Approximate values: calculated results with some random noise added.

The approximate r2SCAN+rVV10 with HSE06 band edges result for the valence band offset of PtO₂ with respect to MoO₃ of the MoO₃/PtO₂ vdW heterojunction (remark: this method failed a lab check: barrier for holes) is 1.49 eV.
For a system consisting of Ge in place of Al or Ga at the interface of AlAs on GaAs(001) (1.56×10¹⁴ per cm²), the approximate HSE06 segregation energy from bulk GaAs is about 0.08 eV.
We report the approximate HSE06 highest saddle-point energy for solute jumps for Ti-vacancy-assisted migration of Ti-site Sc in rutile TiO₂ (charge state -5) (remark: The guest and the vacancy have formal charges of one sign, so they may repel, and be kept together only by the definition) as about 1.7 eV.
The value we adopt for the approximate r2SCAN+rVV10 with HSE06 band edges conduction band offset of PbZrO₃ with respect to CsH of Pbam PbZrO3(011) on Fm-3m CsH(111) is about -1.23 eV.
